Estimates for ideal, clean interfaces

P4/mmm BaNb7O9(001) on I4/mmm NbGa3(001) / ML-estimated r²SCAN+rVV10 / work of separation: 1.35 J/m2
quartz-type GeO2 (0001) with a Pb (001) overlayer / ML-estimated r²SCAN+rVV10 (remark: this method failed a lab check: a work of adhesion's change between two substrates) / work of separation: 0.38 J/m2
CdO (100) on a Li2O (111) substrate / ML-estimated r²SCAN+rVV10 / work of separation: 0.62 J/m2
MnPS3 (001) on a BaF2 (111) substrate / ML-estimated r²SCAN+rVV10 / work of separation: 0.28 J/m2
Cmcm CaSO4(010) on R-3m B(01-12) / ML-estimated r²SCAN+rVV10 / work of separation: 0.94 J/m2
TiW (100) [bcc (100)] on a MgF2 (100) substrate / ML-estimated r²SCAN+rVV10 (remark: this method failed a lab check: work of separation) / work of separation: 0.93 J/m2
HgF2 (110) on a Bi2S3 (100) substrate / ML-estimated r²SCAN+rVV10 / work of separation: 0.79 J/m2
Pm-3m YZn(111) on R-3 MnTiO3(0001) / ML-estimated r²SCAN+rVV10 (remark: this method failed a lab check: work of separation) / work of separation: 2.88 J/m2